- amorphous Si0.5B0.5O1.27N0.32 on monolayer MoTe2: ML-r2SCAN with hybrid band edges (remark: a learned potential made the glass; this method failed a lab check) conduction band offset (CBO, Si₀.₅B₀.₅O₁.₂₇N₀.₃₂ relative to MoTe₂) 2.52 eV
- 1L-MoSe₂/a-Nb₀.₇Hf₀.₃O₂.₃₅ interface: ML-r2SCAN with hybrid band edges (remark: a learned potential made the glass; this method failed a lab check) conduction band offset (CBO, Nb₀.₇Hf₀.₃O₂.₃₅ relative to MoSe₂) 0.23 eV
- GaN/a-Ti₀.₈Ca₀.₂O₀.₆Ge₀.₆ interface: ML-r2SCAN with hybrid band edges (remark: a learned potential made the glass; this method failed a lab check) conduction band offset (CBO, Ti₀.₈Ca₀.₂O₀.₆Ge₀.₆ relative to GaN) 0.75 eV
- 4H-SiC/a-AlNbO₄ interface: ML-r2SCAN with hybrid band edges (remark: a learned potential made the glass; this method failed a lab check) conduction band offset (CBO, AlNbO₄ relative to 4H-SiC) 0.04 eV
- amorphous Al0.9Sn0.1O1.13Ta0.28 on GaN: ML-r2SCAN with hybrid band edges (remark: a learned potential made the glass; this method failed a lab check) conduction band offset (CBO, Al₀.₉Sn₀.₁O₁.₁₃Ta₀.₂₈ relative to GaN) 1.58 eV
- 1L-MoS₂/a-Ti₀.₆Zr₀.₄O₂ interface: ML-r2SCAN with hybrid band edges (remark: a learned potential made the glass; this method failed a lab check) conduction band offset (CBO, Ti₀.₆Zr₀.₄O₂ relative to MoS₂) 0.85 eV
- amorphous Ga2Hf2O7 on InAs: ML-r2SCAN with hybrid band edges (remark: a learned potential made the glass; this method failed a lab check) conduction band offset (CBO, Ga₂Hf₂O₇ relative to InAs) 2.60 eV
- GaN/a-Zr₀.₇Hf₀.₃O₁.₄₅N₀.₃₆ interface: ML-r2SCAN with hybrid band edges (remark: a learned potential made the glass; this method failed a lab check) conduction band offset (CBO, Zr₀.₇Hf₀.₃O₁.₄₅N₀.₃₆ relative to GaN) 0.91 eV
- 4H-SiC/a-Hf₀.₆Pr₀.₄O₁.₃₁P₀.₃₃ interface: ML-r2SCAN with hybrid band edges (remark: a learned potential made the glass; this method failed a lab check; 4f levels left out) conduction band offset (CBO, Hf₀.₆Pr₀.₄O₁.₃₁P₀.₃₃ relative to 4H-SiC) 0.27 eV
- GaN/a-Sm₀.₅Zr₀.₅O₁.₀₇N₀.₄₆ interface: ML-r2SCAN with hybrid band edges (remark: a learned potential made the glass; this method failed a lab check; 4f levels left out) conduction band offset (CBO, Sm₀.₅Zr₀.₅O₁.₀₇N₀.₄₆ relative to GaN) 0.94 eV
- 1L-WS₂/a-Nb₀.₉Si₀.₁O₂.₄₅ interface: ML-r2SCAN with hybrid band edges (remark: a learned potential made the glass; this method failed a lab check) conduction band offset (CBO, Nb₀.₉Si₀.₁O₂.₄₅ relative to WS₂) -0.06 eV
- 1L-WS₂/a-La₀.₇Al₀.₃O₁.₅ interface: ML-r2SCAN with hybrid band edges (remark: a learned potential made the glass; this method failed a lab check) conduction band offset (CBO, La₀.₇Al₀.₃O₁.₅ relative to WS₂) 3.32 eV
- amorphous Hf0.6Ba0.4O1.6 on GaN: ML-r2SCAN with hybrid band edges (remark: a learned potential made the glass; this method failed a lab check) conduction band offset (CBO, Hf₀.₆Ba₀.₄O₁.₆ relative to GaN) 1.87 eV
- GaAs/a-Si₀.₇Ge₀.₃O₂ interface: ML-r2SCAN with hybrid band edges (remark: a learned potential made the glass; this method failed a lab check) conduction band offset (CBO, Si₀.₇Ge₀.₃O₂ relative to GaAs) 2.75 eV
- amorphous Sr0.6B0.4O0.73N0.31 on monolayer WSe2: ML-r2SCAN with hybrid band edges (remark: a learned potential made the glass; this method failed a lab check) conduction band offset (CBO, Sr₀.₆B₀.₄O₀.₇₃N₀.₃₁ relative to WSe₂) 2.45 eV
- amorphous Al0.6Sr0.4O1.3 on GaP: ML-r2SCAN with hybrid band edges (remark: a learned potential made the glass; this method failed a lab check) conduction band offset (CBO, Al₀.₆Sr₀.₄O₁.₃ relative to GaP) 1.50 eV
- GaN/a-Zn₀.₈Ge₀.₂O₁.₂ interface: ML-r2SCAN with hybrid band edges (remark: a learned potential made the glass; this method failed a lab check) conduction band offset (CBO, Zn₀.₈Ge₀.₂O₁.₂ relative to GaN) -0.12 eV
- InGaAs₂/a-Nb₀.₈Si₀.₂O₂.₄ interface: ML-r2SCAN with hybrid band edges (remark: a learned potential made the glass; this method failed a lab check) conduction band offset (CBO, Nb₀.₈Si₀.₂O₂.₄ relative to InGaAs₂) 1.52 eV
- InAs/a-Sc₀.₇Mg₀.₃O₀.₈₂N₀.₃₅ interface: ML-r2SCAN with hybrid band edges (remark: a learned potential made the glass; this method failed a lab check) conduction band offset (CBO, Sc₀.₇Mg₀.₃O₀.₈₂N₀.₃₅ relative to InAs) 2.75 eV
- SiGe/a-Si₀.₈Al₀.₂O₁.₉ interface: ML-r2SCAN with hybrid band edges (remark: a learned potential made the glass; this method failed a lab check) conduction band offset (CBO, Si₀.₈Al₀.₂O₁.₉ relative to SiGe) 3.47 eV
- GaN/a-Ga₀.₆Ge₀.₄O₁.₇ interface: ML-r2SCAN with hybrid band edges (remark: a learned potential made the glass; this method failed a lab check) conduction band offset (CBO, Ga₀.₆Ge₀.₄O₁.₇ relative to GaN) 0.67 eV
- Ga₂AsP/a-Sm₀.₉Zr₀.₁Te₁.₅₅ interface: ML-r2SCAN with hybrid band edges (remark: a learned potential made the glass; this method failed a lab check; 4f levels left out) conduction band offset (CBO, Sm₀.₉Zr₀.₁Te₁.₅₅ relative to Ga₂AsP) 0.85 eV
- amorphous HfSiSe4 on monolayer WSe2: ML-r2SCAN with hybrid band edges (remark: a learned potential made the glass; this method failed a lab check) conduction band offset (CBO, HfSiSe₄ relative to WSe₂) 0.73 eV
- InAlAs₂/a-Al₀.₆Si₀.₄O₀.₃₈N₀.₈₈ interface: ML-r2SCAN with hybrid band edges (remark: a learned potential made the glass; this method failed a lab check) conduction band offset (CBO, Al₀.₆Si₀.₄O₀.₃₈N₀.₈₈ relative to InAlAs₂) 1.73 eV
- GaN/a-Be₀.₉Y₀.₁O₁.₀₅ interface: ML-r2SCAN with hybrid band edges (remark: a learned potential made the glass; this method failed a lab check) conduction band offset (CBO, Be₀.₉Y₀.₁O₁.₀₅ relative to GaN) 2.71 eV
- GaAs/a-Sc₀.₆Zr₀.₄O₁.₇ interface: ML-r2SCAN with hybrid band edges (remark: a learned potential made the glass; this method failed a lab check) conduction band offset (CBO, Sc₀.₆Zr₀.₄O₁.₇ relative to GaAs) 1.80 eV
- GaN/a-DyTbO₃ interface: ML-r2SCAN with hybrid band edges (remark: a learned potential made the glass; this method failed a lab check; 4f levels left out) conduction band offset (CBO, DyTbO₃ relative to GaN) 1.24 eV
- InGaP₂/a-Sn₀.₈Si₀.₂O₁.₂ interface: ML-r2SCAN with hybrid band edges (remark: a learned potential made the glass; this method failed a lab check) conduction band offset (CBO, Sn₀.₈Si₀.₂O₁.₂ relative to InGaP₂) 0.35 eV
- Si/a-Zn₀.₈Si₀.₂O₁.₂ interface: ML-r2SCAN with hybrid band edges (remark: a learned potential made the glass; this method failed a lab check) conduction band offset (CBO, Zn₀.₈Si₀.₂O₁.₂ relative to Si) -0.24 eV
- GaN/a-Ta₀.₇Sr₀.₃O₂.₀₅ interface: ML-r2SCAN with hybrid band edges (remark: a learned potential made the glass; this method failed a lab check) conduction band offset (CBO, Ta₀.₇Sr₀.₃O₂.₀₅ relative to GaN) 1.72 eV
- 4H-SiC/a-Si₀.₇Sn₀.₃Se₂ interface: ML-r2SCAN with hybrid band edges (remark: a learned potential made the glass; this method failed a lab check) conduction band offset (CBO, Si₀.₇Sn₀.₃Se₂ relative to 4H-SiC) 0.65 eV
- amorphous Nb0.8Ti0.2O1.46N0.63 on monolayer WS2: ML-r2SCAN with hybrid band edges (remark: a learned potential made the glass; this method failed a lab check) conduction band offset (CBO, Nb₀.₈Ti₀.₂O₁.₄₆N₀.₆₃ relative to WS₂) -0.29 eV